Estimated by a model fitted to DFT

* β-Ga2O3 (C2/m), I_O–H_i center: estimated HSE06 hybrid DFT E_b for I_O²⁺ + H_i¹⁺ → (I_O-H_i)³⁺ (positive if bound) -0.58 eV
* theta-Al2O3, Sc_Al–Co_i center: ML-predicted HSE06 hybrid DFT E_b for Sc_Al⁰ + Co_i¹⁺ → (Sc_Al-Co_i)¹⁺ (positive if bound) 0.17 eV
* diamond cubic Si, Va_Si–K_i center: surrogate HSE06 hybrid DFT E_b for Fermi level in the middle of the gap (positive if bound) 1.08 eV
* 4H-SiC, Al_Si–Al_Si center: surrogate HSE06 hybrid DFT E_b for Fermi level at the conduction band minimum (positive if bound) -0.52 eV
* zincite (ZnO), Sr_Zn–Zn_i center: ML-predicted HSE06 hybrid DFT E_b for Sr_Zn⁰ + Zn_i²⁺ → (Sr_Zn-Zn_i)²⁺ (positive if bound) 0.38 eV
* ordered Hf0.5Zr0.5O2 (Pc), Ta_Zr–Zr_O center, an ordered alloy: surrogate HSE06 hybrid DFT E_b for neutral pair from neutral constituents (positive if bound) 1.33 eV
* beta-Si3N4, Mn_Si–Va_Si center: ML-estimated HSE06 hybrid DFT E_b for Mn_Si¹⁻ + Va_Si²⁻ → (Mn_Si-Va_Si)³⁻ (positive if bound) 0.53 eV
* cubic Y2O3, Ta_Y–Zn_Y center: surrogate HSE06 hybrid DFT E_b for neutral pair from neutral constituents (positive if bound) 4.43 eV
* zinc-blende ZnS (F-43m), As_Zn–Mg_Zn center: ML-HSE06 hybrid DFT E_b for As_Zn¹⁺ + Mg_Zn⁰ → (As_Zn-Mg_Zn)¹⁺ (positive if bound) 0.17 eV
* InGaZnO4 (indium gallium zinc oxide) (P2/m), W_In–Fe_i center, an ordered alloy: ML-predicted HSE06 hybrid DFT E_b for neutral pair from neutral constituents (positive if bound) 0.3 eV
* low quartz (SiO2), Li_Si–Cu_i center: surrogate HSE06 hybrid DFT E_b for Li_Si⁰ + Cu_i¹⁺ → (Li_Si-Cu_i)¹⁺ (positive if bound) 3.36 eV
* m-ZrO2, P_O–H_i center: estimated HSE06 hybrid DFT E_b for P_O⁵⁺ + H_i¹⁺ → (P_O-H_i)⁶⁺ (positive if bound) -0.29 eV
* zinc-blende ZnSe (F-43m), Ti on Zn's site next to interstitial Cl: estimated HSE06 hybrid DFT E_b for Ti_Zn⁰ + Cl_i¹⁻ → (Ti_Zn-Cl_i)¹⁻ (positive if bound) 0.45 eV
* monoclinic HfO2 (P21/c), As on Hf's site next to interstitial Li: ML-estimated HSE06 hybrid DFT E_b for neutral pair from neutral constituents (positive if bound) 3.12 eV
* wurtzite AlN (P6_3mc), Ni_Al–Y_Al center: ML-HSE06 hybrid DFT E_b for Ni_Al⁰ + Y_Al⁰ → (Ni_Al-Y_Al)⁰ (positive if bound) 0.16 eV
* zinc-blende Si0.5Ge0.5, silicon-site aluminum paired with silicon-site vanadium, an ordered alloy: ML-estimated HSE06 hybrid DFT E_b for Fermi level at the conduction band minimum (positive if bound) -0.26 eV